These calculated values have been blurred a little, so none is exact

* quartz (SiO2) (P3221, no. 154), phosphorus–vacancy complex (P_Si–Vac_Si): approximate HSE (remark: P_Si–v_Si(-1) has rearranged away from the named sites; the host may rearrange around P_Si–v_Si(-1); the host may rearrange around v_Si(-2)) E_bind (P_Si^1+ + Vac_Si^2- → (P_Si–Vac_Si)^1-, positive if bound) 3.48 eV
* h-BN (P63/mmc), vacancy of B next to a vacancy of N: approximate HSE (remark: the host may rearrange around v_B–v_N(+2); v_B can rearrange into a lower defect) E_bind (Vac_B^0 + Vac_N^1+ + h⁺ → (Vac_B–Vac_N)^2+, positive if bound) 3.95 eV
* C (Fd-3m), Mg on C's site next to interstitial C: approximate HSE E_bind (Mg_C^2- + C_i^0 → (Mg_C–C_i)^2-, positive if bound) 3.02 eV
* α-Al2O3, lanthanum–vacancy complex (La_Al–Vac_Al): approximate HSE (remark: La_Al–v_Al(-3) may not be converged; La_Al–v_Al can rearrange into a lower defect; v_Al can rearrange into a lower defect) E_bind (La_Al^0 + Vac_Al^3- → (La_Al–Vac_Al)^3-, positive if bound) 0.72 eV
* HfZrO4 (Pc), C on O's site next to Si on Hf's site, an ordered alloy: approximate HSE (remark: the host may rearrange around C_O(+4)) E_bind (C_O^4+ + Si_Hf^0 → (C_O–Si_Hf)^4+, positive if bound) 3.42 eV
* Si, boron–platinum complex (B_Si–Pt_Si): approximate HSE E_bind (E_F at midgap, positive if bound) 0.61 eV
* monoclinic HfO2 (P21/c), N on O's site next to interstitial H: approximate HSE (remark: the host may rearrange around N_O–H_i(+5); N_O–H_i(+5) may not be converged) E_bind (N_O^4+ + H_i^1+ → (N_O–H_i)^5+, positive if bound) -0.63 eV
* wurtzite GaN (P63mc), C on N's site next to a vacancy of N: approximate HSE (remark: the host may rearrange around C_N(+3)) E_bind (E_F at the VBM, positive if bound) 0.19 eV
* hexagonal La2O3 (P-3m1), Hf on La's site next to Zr on La's site: approximate HSE (remark: a level of Hf_La–Zr_La(-1) may be missing; a level of Hf_La(0) may be missing) E_bind (Hf_La^0 + Zr_La^1- → (Hf_La–Zr_La)^1-, positive if bound) 0.51 eV